A machine-learned model estimated all of the following values to approximate the stated functional; they are not calculations or measurements. Some random noise has been added.

As for Ru(0001) deposited over 9.5 atoms of boron per square nanometre on BaO-ended cubic perovskite-structured BaZrO3(001) (remark: this method failed a lab check: a work of adhesion's change between two substrates), the relaxed work of adhesion with estimated r2SCAN+rVV10 comes out at 2.65 J/m^2.
Estimated r2SCAN+rVV10 predicts the relaxed work of adhesion for shcherbinaite-structured V2O5(001) coated with Cu(001), with hydrogen at a coverage of 0.60 ML at the boundary (remark: this method failed a lab check: a work of adhesion's change between two substrates) to be 0.96 J/m^2.
The estimated r2SCAN relaxed separation work (lower of the values for leaving the impurity on the film or on the substrate) for a layer of Ir(111) on a substrate of rock salt-structured TiN(110) with 11.1 carbon atoms per square nanometre sandwiched between them (remark: not checked against measurements) is 3.6 J/m^2.
The work of separation obtained with estimated r2SCAN+rVV10 for a layer of Ag(001) on a substrate of In2O3(0001) (corundum type) with boron at 2.5 atoms per nm² sandwiched between them (remark: this method failed a lab check: a work of adhesion's change between two substrates) is 1.4 J/m^2.
Entry for aluminium diboride-structured MgB2(10-11) coated with Tl(0001), with boron at a coverage of 0.88 ML at the boundary (remark: not checked against measurements): estimated r2SCAN relaxed film-substrate work of separation = 0.85 J/m^2.
Applied to Pt(001) in contact with sinoite-structured Si2N2O(110) across an interface containing fluorine at a dose of 7.9e14 cm^-2 (remark: not checked against measurements), estimated r2SCAN gives the work of separation (relaxed, with the impurity staying on whichever surface gives the lower energy) as about 0.48 J/m^2.
The estimated r2SCAN+rVV10 functional places the interfacial work of separation for Ta-ended TaN(0001) (tungsten carbide type) covered first with sulfur at 0.43 monolayer coverage and then with W(110) (remark: this method has passed no lab check, and failed one on pairs that react) at 2.0 J/m^2.
